Machine-learning estimates, not calculations

Compound  Functional  Remark  Result
CdF₂(111) deposited on CsHgF₃(100)  estimated r2SCAN+rVV10  -  interface separation energy 0.64 J m-2
RuAl(110) deposited on Zr₅Te₆(101̄1)  estimated r2SCAN+rVV10  -  interface separation energy 1.93 J m-2
Ti₂InN(0001) deposited on NaLuS₂(101̄4)  estimated r2SCAN+rVV10  this method failed a lab check: work of separation  interface separation energy 1.65 J m-2
AlInAs₂(100) [zincblende (110)] deposited on PtAs₂(100)  estimated r2SCAN+rVV10  -  interface separation energy 1.46 J m-2
AlGaAs₂(001) [zincblende (100)] deposited on SrWO₄(001)  estimated r2SCAN+rVV10  -  interface separation energy 0.76 J m-2
Tm₂O₂S(0001) deposited on AlAsO₄(0001)  estimated r2SCAN+rVV10  -  interface separation energy 1.33 J m-2
ScSb(100) deposited on MgPd(100)  estimated r2SCAN+rVV10  -  interface separation energy 2.21 J m-2
Sr(111)–orthorhombic perovskite-type CaZrO₃(001) interface  estimated r2SCAN+rVV10  this method failed a lab check: a work of adhesion's change between two substrates  work of interfacial separation per unit area 0.75 J m-2
Ta(110)–sinoite-type Si₂N₂O(110) interface  estimated r2SCAN+rVV10  this method failed its lab check  work of interfacial separation per unit area 2.64 J m-2
CaAg(111) deposited on AgAlTe₂(110)  estimated r2SCAN+rVV10  this method failed a lab check: work of separation  interface separation energy 1.13 J m-2
YZn(100) deposited on monoclinic MoO₂(100)  estimated r2SCAN+rVV10  -  interface separation energy 3.12 J m-2
FeSi(100) deposited on cubic GaN(100)  estimated r2SCAN+rVV10  -  interface separation energy 4.39 J m-2
I4/mmm Sr4P2O(110) on C2/c PrNbO4(22-1)  estimated r2SCAN+rVV10  -  interface separation energy 0.72 J m-2
P-3m1 PtSe2(0001) on Pm-3m LuPd(111)  estimated r2SCAN+rVV10  -  interface separation energy 1.88 J m-2
ZrMo₂(111) deposited on TbMg(100)  estimated r2SCAN+rVV10  -  interface separation energy 3.35 J m-2
Cr₃C₂(001) deposited on PdS₂(001)  estimated r2SCAN+rVV10  this method failed a lab check: work of separation  interface separation energy 2.42 J m-2